Predictions of a model fitted to DFT for materials that may not exist (not simulated directly).

[ML-r²SCAN] AuCa3Pd2 (Cmmm), V_Pd[0] center, Pd-rich regime: ΔE_f = 1.20 eV
[ML-r²SCAN] PdS8W4 (P63mc), V_W[0] center, W-rich regime: ΔE_f = 4.32 eV
[ML-r²SCAN] B6Os2Pt3RuZr3 (I4mm), V_B[0] center, B-rich regime: ΔE_f = 1.02 eV
[ML-r2SCAN+rVV10] In2PdSe4 (P21/c), V_In[0] center, In-rich regime: ΔE_f = 2.93 eV